Estimates, from a fitted model

# ML-estimated transverse sound velocity [km s⁻¹]; ML-estimated shear modulus [GPa]; ML-estimated bulk modulus B [GPa]
SrFe2As2O7: 2.66, 32, 69